Rough figures, taken from calculations and perturbed at random.

Evaluating the migration barrier along [0 1 0] for interstitial Na diffusion in YF₃ (#62, orthorhombic, +1 charge state) with approximate r2SCAN gives about 1.37 eV.
Approximate r2SCAN puts the E_m in the (0 0 1) plane for interstitial Mn diffusion in BN (#194, hexagonal, neutral, unpaired electrons: 3) at 0.35 eV.
The approximate r2SCAN prediction for the ΔE_m for 3D migration of the In–vacancy pair moving on the Ni sublattice in Ni (#225, fcc) is about 1.26 eV.
In the approximate r2SCAN description of the As–vacancy pair moving on the N sublattice in Si₂N₂O (#36, orthorhombic, +1 charge state) (remark: The program warned of excitonic_instability at the lowest form or on the highest hop, so an electronic state may not be the lowest; At the highest saddle the closed shell isn't the lowest electronic state), the migration barrier along [0 0 1] is 4.3 eV.
The approximate r2SCAN functional places the migration barrier along [0 1 0] for the Cl–vacancy pair moving on the O sublattice in Al₂O₃ (#12, θ-phase, +1 charge state) (remark: At the highest saddle the closed shell isn't the lowest electronic state) at 5.26 eV.
For a system consisting of interstitial Ca diffusion in ZnTe (#216, zinc-blende, +2 charge state), the approximate r2SCAN ΔE_m for 3D migration is about 1.44 eV.
At the approximate r2SCAN level, the E_m in the (0 0 1) plane for interstitial Au diffusion in AlN (#186, wurtzite, +1 charge state) is 1.13 eV.
For C migration by the vacancy mechanism in SiO2 (P3221, α-quartz, on O's site, paired with a vacancy of O, charge 0, unpaired electrons: 2) (remark: The r2SCAN search in the smaller supercell gave a path whose top lies 0.2 eV above this path's highest saddle in that same cell), we find the approximate r2SCAN ΔE_m for 3D migration to be 3.93 eV.
The approximate r2SCAN result for the ΔE_m for 3D migration of N migration by the vacancy mechanism in ZrSiO4 (I41/amd, zircon-type, on O's site, paired with a vacancy of O, charge -1) (remark: At the highest saddle the closed shell isn't the lowest electronic state) is 4.4 eV.
Note that the approximate HSE06 ΔE_m for 3D migration for the Ca–vacancy pair moving on the Sc sublattice in Sc₂O₃ (#206, bixbyite, -4 charge state) (remark: The guest and the vacancy have formal charges of one sign, so they may repel, and be kept together only by the definition) is about 2.53 eV.
With approximate r2SCAN, the ΔE_m for 3D migration for interstitial Pt diffusion in BN (#216, zinc-blende, neutral) is about 4.20 eV.
For a system consisting of the Ga–vacancy pair moving on the Au sublattice in Au (#225, fcc), the approximate r2SCAN ΔE_m for 3D migration is 0.4 eV.
When interstitial Al diffusion in InP (#216, zinc-blende, +1 charge state) is treated with approximate r2SCAN, the ΔE_m for 3D migration is 0.62 eV.
